Surrogate-model predictions for materials that may not exist:

With ML-r2SCAN+rVV10, we obtain for CaTiN2 (space group Pmmn) a shear modulus of 59 GPa.